ScInAg3Pt (space group C2/m)
functional: ML-r2SCAN
resistivity ρ at 300 K: 18.0 μΩ-cm

Ti3Ru (111) (space group Fm-3m, No. 225)
functional: ML-r2SCAN
workfunction: 3.43 eV

amorphous Sn48In23Hf16Ga13 oxide
functional: ML-r2SCAN
remark: a learned potential made the glass
static dielectric constant ε0: 15.3

CaMg5P4 (space group P-3m1, No. 164)
functional: ML-r2SCAN+rVV10
mean κ_lat at 300 K with no phonon–isotope scattering (r2SCAN phonon BTE): 3.13 W m⁻¹ K⁻¹

V12CoRe3H12O29 (space group Pm)
functional: ML-r2SCAN+U+rVV10
remark: without LO-TO splitting
highest-frequency Γ mode without LO–TO splitting: 2996 cm⁻¹

Ba4Al3Ge5 (10-10) (space group P-6m2, No. 187)
functional: ML-r2SCAN
ΔE_NH2* (r2SCAN): -1.05 eV

Y5IrSn3 (100) (space group Pnma, No. 62)
functional: ML-RPBE
RPBE ΔE_ads(*C): 2.02 eV

Hg0.6875Zn0.3125Se/In0.5Al0.3125Ga0.1875As0.8125P0.1875 on Ge(110)
functional: ML-HSE06 with spin–orbit coupling
remark: this method failed a lab check
valence-band offset (Hg0.6875Zn0.3125Se minus In0.5Al0.3125Ga0.1875As0.8125P0.1875): 0.00 eV

Sr2Rh3Sb2 (space group C2/m, No. 12)
functional: ML-r2SCAN
K0: 78 GPa

a-Fe–Co–B (48 at.% Fe, 26 at.% Co and 26 at.% B)
functional: ML-r2SCAN
remark: a learned potential made the glass; the modulus is about 15% above a fully relaxed glass's
modulus of elasticity: 192 GPa

amorphous SiO2/HfO2 stack with an oxide layer whose cations are 75% bismuth and 25% dysprosium
functional: ML-r2SCAN
remark: a learned potential made the glass; this method failed a lab check; the HfO2 is largely crystalline
Vth shift: -0.648 V

CsAs2S3 (space group Pmmn, No. 59)
functional: ML-r2SCAN
formation energy: -0.57 eV atom⁻¹

KZr2As3 (space group P63/mmc), (0001) surface
functional: ML-r2SCAN
γ_surf: 0.53 J m-2

Ti5VSb2 (space group P2/m, No. 10)
functional: ML-r2SCAN
K0: 118 GPa

KAg3SnSe4 (space group P2_1/m, No. 11)
functional: ML-r2SCAN
electronic contribution to the dielectric constant from r2SCAN: 7.14

orthorhombic CuSe2 (010)/hexagonal CdS (11-20) contact
functional: ML-r2SCAN+rVV10 with HSE06 band edges
remark: this method failed a lab check
n-type Schottky barrier height: 0.85 eV

MgTiCdO5 (space group C2/c, No. 15), neutral Ti vacancy (V_Ti), Ti-rich
functional: ML-r2SCAN
formation energy E_f: 13.27 eV

NiPt2Cu (space group P4/mmm, No. 123)
functional: ML-r2SCAN
direction-averaged coefficient of linear thermal expansion (CLTE) at 300 K: 11.3 ×10⁻⁶ K⁻¹

Ag2In2TeSe3 (space group C2, No. 5), In-site Mg (Mg_In), in the growth that favours it most
functional: ML-r2SCAN+rVV10 with HSE06 band edges
remark: further charges may be stable
ΔHf (EF = E_VBM + Eg/2): 0.71 eV

Sc2Ti3VFe4Te10 (space group P4/mmm, No. 123)
functional: ML-r2SCAN
K0: 56 GPa

InP–Al0.0625Ga0.9375As0.5P0.5 heterointerface grown on GaAs(001)
functional: ML-HSE06 with spin–orbit coupling
remark: this method failed a lab check
valence-band offset (InP minus Al0.0625Ga0.9375As0.5P0.5): -0.10 eV

RhGa2Zn (space group Fm-3m, No. 225)
functional: ML-r2SCAN
Drude plasma frequency: 6.79 eV

a-Nb–Ni–Cu–P (29 at.% Nb, 28 at.% Ni, 21 at.% Cu and 22 at.% P)
functional: ML-r2SCAN
remark: a learned potential made the glass; the modulus is about 15% above a fully relaxed glass's
modulus of elasticity: 146 GPa

ScHf3Te8 (space group R-3m)
functional: ML-r2SCAN+rVV10
formation energy: -1.00 eV atom⁻¹